A fitted model's guesses for real and hypothetical materials.

ML-r2SCAN with HSE06's shift run on non-crystalline AlTeBaOx (Al:Te:Ba = 82:12:6) (remark: a learned potential made the glass; this method failed a lab check) finished: predicted Tauc gap = 4.58 eV
ML-r2SCAN+rVV10 with HSE06 band edges run on hexagonal Re(0001)/rhombohedral NiBr2(0001) stack (remark: this method failed a lab check) finished: electron barrier = 0.95 eV
ML-r2SCAN with HSE06 band edges run on CrSi contact to Si(110) (remark: this method failed a lab check) finished: electron barrier = 0.49 eV
ML-DFT (PBEsol) run on hexagonal PdW2Ti2C3 (space group P63/mmc) finished: formation energy = -0.50 eV per atom
ML-HSE06 + SOC run on interface of Ga0.75In0.25As with Al0.75In0.25As on a (110) GaAs substrate (remark: this method failed a lab check) finished: electron barrier from the first layer into the second = 0.29 eV
ML-BEEF-vdW, on RPBE's structures run on tetragonal Ga2Zr5Sb(213) (space group I4/mcm) finished: adsorption energy of O by BEEF-vdW = -3.44 eV
ML-r2SCAN meta-GGA run on orthorhombic Y2CaSi4O12 (space group Cmme) (remark: without LO-TO splitting) finished: highest zone-center phonon frequency = 1126 cm⁻¹
ML-r2SCAN meta-GGA run on orthorhombic IrIn2O6(001) (space group Pnnm) finished: surface energy = 0.94 J/m²
ML-r2SCAN meta-GGA run on tetragonal AgGeIn (space group I4/mmm) finished: formation energy = 0.11 eV per atom
ML-r2SCAN+rVV10 run on non-crystalline Hf-La-O-N (cation ratio Hf:La = 82:18, N/(N+O) = 0.22) (remark: a learned potential made the glass) finished: Young's modulus = 136 GPa
ML-HSE06 + SOC run on AlAs0.125P0.75Sb0.125/Si0.09375Ge0.90625 on ZnSe0.9375Te0.0625(001) (remark: this method failed a lab check) finished: electron barrier from the first layer into the second = 0.30 eV
ML-r2SCAN+D3 run on amorphous Sb20As7Se73 (remark: a learned potential made the glass) finished: predicted gap without tail states = 1.12 eV
ML-r2SCAN+rVV10 run on orthorhombic In2CaNaS4(103) (space group Imma) finished: work function = 3.98 eV
ML-r2SCAN meta-GGA run on Zn4Te3S (space group Pmc21) finished: bulk modulus = 55 GPa
ML-r2SCAN+rVV10 run on trigonal PrMo2O3(0001) (space group P-3m1) finished: surface energy = 1.62 J/m²
ML-r2SCAN meta-GGA run on non-crystalline LaTiScZrOx (La:Ti:Sc:Zr = 49:30:15:6) (remark: a learned potential made the glass) finished: static dielectric constant = 23.9